These calculated values have been blurred a little, so none is exact

According to approximate HSE06, a pair made of a zinc atom occupying an aluminum lattice site and a zirconium atom occupying an aluminum lattice site in alpha-aluminum(III) oxide (remark: Zn_Al–Zr_Al(-3) has rearranged away from the named sites; some electrons of Zn_Al–Zr_Al(-3) may be the host's own) has a complex binding energy for Zn(Al) (q = -1) + Zr(Al) (q = -1) + e⁻ → (Zn(Al)–Zr(Al)) (q = -3) (isolated defects minus complex) of 0.31 eV.

According to approximate HSE06, a pair made of a fluorine atom occupying an oxygen lattice site and an oxygen vacancy in bromellite (beryllium monoxide) has a complex binding energy for F(O) (q = 0) + V(O) (q = 0) → (F(O)–V(O)) (q = 0) (isolated defects minus complex) of 1.39 eV.

At the approximate r²SCAN level, W(i) diffusion in tetragonal tin(II) oxide (q=+3, unpaired electrons: 1) (remark: r2SCAN's barrier changed by +0.41 eV from the smaller supercell to the larger, so it may not be converged in the cell's size) shows a ΔE_m for migration in the (0 0 1) plane of 2.22 eV.

According to approximate HSE06, Fe migration by the interstitial mechanism in HfO2 in P21/c (monoclinic, charge 0, unpaired electrons: 2) has a ΔE_m for migration in the (1 0 0) plane of 2.64 eV.